Estimates, from a fitted model

Columns: ML-estimated band gap [electronvolts]; ML-estimated formation enthalpy [eV atom⁻¹]
Ag1.6Cu0.4GeTe3 is 0.19 -0.11
Ge3 K1 Nb1 O9 is 4.1 -2.20
Cd1 Li1 N1 (F-43m) is 1.0 -0.20
Al0.85In0.15As0.42Sb0.58 is 1.5 -0.37
NaTiAg3Se4 is 1.6 -0.68
LiSi2BiO6 is 4.2 -2.52
CrPSe1.5S1.5 (C2/m) is 1.1 -0.49
Eu1.83Ta9As6O32 is 2.9 -2.60
Ce12Zr4Pt2I17N7 is 0.9 -1.67
PrRuCl3O2 is 1.3 -2.01
Ba1 O6 Rh1 Sr3 is 0.9 -2.58
Fe1 I2 O6 is 2.3 -0.69
Sr0.5Ta0.95Hf0.05O3 is 3.8 -3.26
As1 Ga3 P2 is 2.1 -0.48
Ba2 O11 Ru2 Te2 is 1.2 -1.78
Al1 Br4 Eu1 is 3.3 -1.82